Learned estimates of DFT results:

| crystal | space group | case | functional | result |
|---|---|---|---|---|
| Ba2Sb7O18 | P-1 | (010) surface | ML-RPBE | ΔE_CH3* (RPBE) 0.39 eV |
| HfPdO | Cmcm | (130) surface | an ML model of the study of adsorption in HSE06+D4 (starting from r2SCAN's structures) | H adsorption energy (HSE06+D4) -0.63 eV |
| (0001)-oriented LiThPt4 surface | P63mc | - | ML-RPBE | ΔE_COOH* (RPBE) -1.12 eV |
| (101)-oriented LaCo2Al2 surface | P4/nmm | - | an ML model of the study of adsorption in HSE06+D4 (starting from r2SCAN+rVV10's structures) | HSE06-D4 adsorption energy of CO -2.57 eV |
| (0001)-oriented Sr6Ge surface | P-3m1 | - | an ML model of the study of adsorption in HSE06 (starting from r2SCAN+rVV10's structures) | CO adsorption energy (HSE06) -1.06 eV |
| (10-10)-oriented C5RuBi3 surface | P63/mcm | - | ML-r2SCAN | hydrogen adsorption energy calculated with the r²SCAN functional -0.29 eV |
| Th2Cu2Sn | P4/mbm | (211) surface | ML-RPBE | ΔE_CO* (RPBE) -1.78 eV |
| PtGa | P213 | (100) surface | ML-r2SCAN | nitrogen adsorption energy calculated with the r²SCAN functional 1.55 eV |
| (110)-oriented MnSbO4 surface | I41md | - | an ML model of the study of adsorption in HSE06 (starting from r2SCAN's structures) | HCOO adsorption energy (HSE06) -0.68 eV |
| (001)-oriented Ir surface | P21/m | - | ML-r2SCAN | hydrogen adsorption energy calculated with the r²SCAN functional -0.67 eV |
| (10-11)-oriented Co10PtSi3 surface | R-3 | - | ML-RPBE | ΔE_CO* (RPBE) -1.63 eV |
| La2AtBr5 | Pm | (12-1) surface | an ML model of the study of adsorption in HSE06 (starting from r2SCAN's structures) | CO adsorption energy (HSE06) -0.31 eV |
| RbZnAsO4 | R-3 | (11-20) surface | ML-RPBE | DFT-RPBE adsorption energy E_ads of O 3.08 eV |
| (111)-oriented Sr6Mg6Zn6Ni14P9W12 surface | P4mm | - | an ML model of the study of adsorption in HSE06+D4 (starting from r2SCAN+rVV10's structures) | O adsorption energy (HSE06+D4) -1.87 eV |
| MgNiAs | Pnma | (001) surface | ML-RPBE | DFT-RPBE adsorption energy E_ads of O -0.25 eV |
| (10-10)-oriented Co3Te2La6 surface | R-3 | - | ML-RPBE | ΔE_CO* (RPBE) -1.97 eV |
| MgSi2B12 | Pnma | (001) surface | an ML model of the study of adsorption in HSE06+D4 (starting from r2SCAN's structures) | H adsorption energy (HSE06+D4) -1.17 eV |
| Mg6IrPt5 | Cmmm | (010) surface | ML-RPBE | DFT-RPBE adsorption energy E_ads of S -1.44 eV |
| (110)-oriented Pd4PbAs3 surface | Imm2 | - | ML-RPBE | ΔE_CO* (RPBE) -0.61 eV |
| (170)-oriented BaSr2Ge surface | Cmcm | - | ML-r2SCAN | oxygen adsorption energy calculated with the r²SCAN functional -2.76 eV |
| Y2Ni2Al | Immm | (001) surface | ML-r2SCAN | hydrogen adsorption energy calculated with the r²SCAN functional -0.59 eV |
| (103)-oriented La3N2 surface | Fddd | - | an ML model of the study of adsorption in HSE06 (starting from r2SCAN's structures) | H adsorption energy (HSE06) -0.95 eV |
| MgRhO3 | Cmcm | (011) surface | an ML model of the study of adsorption in HSE06+D4 (starting from r2SCAN+rVV10's structures) | C adsorption energy (HSE06+D4) 2.34 eV |
| Rb2YAcSe4 | P2/m | (10-2) surface | ML-r2SCAN | carbon adsorption energy calculated with the r²SCAN functional 4.73 eV |